# Neural-network predictions for real and hypothetical materials (not first-principles results)

compound  symmetry  system  functional  remark  result
Sr$_3$CoIrO$_6$  No. 15  -  ML-r2SCAN+U  -  rigidity modulus 52 GPa
Rb$_2$Sr$_6$Bi$_2$C$_{21}$ (20$\bar{1}$)  No. 4  -  ML-r2SCAN  -  IP 3.19 eV
amorphous GeO$_2$-TiO$_2$-Al$_2$O$_3$ (molar ratio 72.8:18.5:8.7)  -  -  ML-r2SCAN  a learned potential made the glass  estimated E$_{gap}$ (incl. tail states) 3.40 eV
BaTaF7  Pa-3, No. 205  tungsten substitutional on tantalum  ML-DD-RSH-CAM  further charges may be stable  acceptor ionization energy (0/1-) 8.00 eV
Y$_3$Sc$_4$Ga$_9$N$_{16}$  No. 14  -  ML-r2SCAN  -  CBM effective mass 0.60 m_e
VIrSe$_4$ (2L)  -  -  ML-r2SCAN+rVV10  this method failed a lab check  ideal work of separation 0.375 J/m²
BiYSe$_3$  No. 9  -  ML-r2SCAN  -  ion-clamped dielectric constant (r²SCAN) 9.9
K$_2$Ca$_9$Zn$_3$Au$_6$  No. 123  -  ML-r2SCAN  -  estimated E$_g$ 0.00 eV
amorphous W$_{57}$Cu$_{30}$Hf$_{13}$  -  -  ML-r2SCAN  a learned potential made the glass  formation energy per atom (E$_{form}$) 0.33 eV atom⁻¹
Th$_3$N$_4$  No. 159  -  ML-r2SCAN  -  mean κ$_{lat}$ at room temperature with no phonon–isotope scattering (r2SCAN phonon BTE) 3.9 W/(m·K)
HfCe$_2$C$_2$  No. 71  -  ML-r2SCAN  -  estimated E$_g$ 0.00 eV
Ba$_3$WO$_7$  No. 127  -  ML-HSE06  -  estimated E$_g$ 2.85 eV
NiSi$_2$ on top of InP (110)  -  -  ML-r2SCAN  -  interface energy 0.95 J/m²
In0.5Al0.1875Ga0.3125P/In0.5625Al0.4375P on InP(001)  -  -  ML-HSE06 + SOC  this method failed a lab check  valence band step from In$_{0.5625}$Al$_{0.4375}$P to In$_{0.5}$Al$_{0.1875}$Ga$_{0.3125}$P 0.16 eV
Sr2CaMoO6  I4/m  Ca on Mo's site  ML-r2SCAN with HSE06 band edges  further charges may be stable  acceptor ionization energy (0/1-) 1.36 eV
La$_2$C$_2$Cl (101)  No. 15  -  ML-r2SCAN  -  specific surface energy 0.63 J/m²